Surrogate-model predictions

tantalum iridium telluride (001) [Pmn21]/thorium mononitride (100) [Fm-3m] / estimated r2SCAN+rVV10 / ideal work of separation (W_sep): 1.2 J m⁻²
Pd2B(110) [Pnnm]/VTc(110) [Pm-3m] / estimated r2SCAN+rVV10 / ideal work of separation (W_sep): 3.69 J m⁻²
titanium diboride (10-12) [P6/mmm]/YZn(110) [Pm-3m] / estimated r2SCAN+rVV10 / ideal work of separation (W_sep): 3.15 J m⁻²
R-3m Tl2O(0001) on R-3m KDyS2(10-14) / estimated r2SCAN+rVV10 / ideal work of separation (W_sep): 0.38 J m⁻²